1. amorphous Ca63Cu37 alloy: ML-r2SCAN (remark: a learned potential made the glass; the modulus is about 15% above a fully relaxed glass's) Young's modulus 24.5 GPa
2. ScTi2PtAs (I4/mcm), neutral As vacancy, As-rich: ML-r2SCAN formation energy E_f 4.19 eV
3. amorphous As55La40Ti5 oxide: ML-r2SCAN (remark: a learned potential made the glass) E_form -2.69 eV atom⁻¹
4. SnNb2MnFe4 (R3m), (11-23) facet: ML-r2SCAN γ_surf 2.20 J/m²
5. In0.875Al0.125As–Al0.9375Ga0.0625As0.0625Sb0.9375 heterointerface (substrate: In0.875Al0.125As(110)): ML-HSE06+SOC (remark: this method failed a lab check) conduction band offset of Al0.9375Ga0.0625As0.0625Sb0.9375 with respect to In0.875Al0.125As 1.06 eV
6. 4H SiC(10-10)/I4_1/amd GdVO4(100): ML-r2SCAN+rVV10 with HSE06 band edges (remark: 4f levels left out) valence band offset of SiC with respect to GdVO4 2.61 eV
7. amorphous Fe89Ba11 oxide: ML-r2SCAN+rVV10 (remark: a learned potential made the glass) dens. 5.20 g cm⁻³
8. Ba0.5Sr0.5ZrO3–NaSbO3 heterointerface (substrate: LSAT(001)): an ML model of a dielectric-dependent hybrid+SOC (remark: this method failed a lab check) valence band offset of Ba0.5Sr0.5ZrO3 with respect to NaSbO3 0.65 eV
9. ordered AlAs0.5P0.5 (R3m), temperature: 300: ML-r2SCAN+rVV10 Tr(κ_L)/3 of the isotopically pure material at room temperature (BTE, r2SCAN functional) 64 W/m·K
10. In0.9375Al0.0625As–GaAs0.3125Sb0.6875 heterointerface (substrate: InP(001)): ML-HSE06+SOC (remark: this method failed a lab check) conduction band offset of GaAs0.3125Sb0.6875 with respect to In0.9375Al0.0625As 0.66 eV
11. Fr2Li2MgZnS4 (Pm): ML-HSE06 predicted band gap 3.69 eV
12. Bi2IrO6 (Pbca): ML-r2SCAN+rVV10 bulk modulus B 104 GPa
13. BaTi3(BO3)4 (C2): ML-r2SCAN+U hole mass 20.7 m_0
14. LiGdP2S6 (P-31c): ML-HSE06+D3 E_f -1.05 eV atom⁻¹
15. P213 CoSi(110) on P4/nmm AcOBr(001): ML-r2SCAN+rVV10 (remark: this method failed a lab check) ideal work of separation (W_sep) 0.24 J/m²
16. Sr3InP3 (Pnma): ML-r2SCAN+rVV10 hole mass 0.69 m_0